Task: estimate the ML-r²SCAN result for Ba3Y2USe9 [P-3m1, No. 164].
Answer: hole effective mass 0.92 m_0

Q: What does ML-r²SCAN+rVV10 give for Rb2GaAs2 [P2_1/c, No. 14]?
A: The hole effective mass is 2.04 m_0.

Q: What does ML-r²SCAN+rVV10 give for In2TeS5 [P3m1]?
A: The hole effective mass is 0.98 m_0.

Task: estimate the ML-r²SCAN result for Ba2HoCu3O6 [P-1, No. 2].
Answer: hole effective mass 3.8 m_0

Task: estimate the ML-HSE06 with spin-orbit coupling where it matters, averaged at 300 K, over all directions result for Ba2GeSe2Mg2 [Ama2, No. 40] (carriers: holes).
Answer: HSE06 mean hole effective mass mh* 0.48 m_0

Task: estimate the ML-r²SCAN result for Tl2CaCr2O8 [R-3m, No. 166].
Answer: hole effective mass 1.71 m_0

Q: What does ML-r²SCAN+rVV10 give for CsKPdSe2 [Imm2, No. 44]?
A: The hole effective mass is 1.32 m_0.

Q: What does ML-r²SCAN+rVV10 give for Zr3Bi4(N2H4)2(OH)2S8 [P-1, No. 2]?
A: The hole effective mass is 1.90 m_0.

Task: estimate the ML-r²SCAN+rVV10 result for LuCuThS4 [P4_122, No. 91].
Answer: hole effective mass 1.80 m_0

Task: estimate the ML-r²SCAN result for Li2Dy2Se3O [P-1, No. 2].
Answer: hole effective mass 0.77 m_0

Task: estimate the ML-r²SCAN+rVV10 result for LaYO2Br2 [P4mm, No. 99].
Answer: hole effective mass 1.74 m_0

Q: What does ML-r²SCAN+rVV10 give for MgPuBr6 [P-6m2, No. 187]?
A: The hole effective mass is 2.76 m_0.

Q: What does ML-r²SCAN+U give for CuCoMnO4 [P4122]?
A: The hole effective mass is 3.4 m_0.

Task: estimate the ML-r²SCAN+U result for FrCrF6 [R-3m, No. 166].
Answer: hole effective mass 18.0 m_0

Q: What does ML-HSE06 with spin-orbit coupling where it matters, averaged at 300 K, over all directions give for Ca6Mg11TeS16 [C2/m, No. 12]?
A: The HSE06 mean hole effective mass mh* is 1.03 m_0.

Task: estimate the ML-r²SCAN, averaged at 300 K, over all directions result for HgZn15O16 [Cm].
Answer: ⟨mh*⟩ 2.31 m_0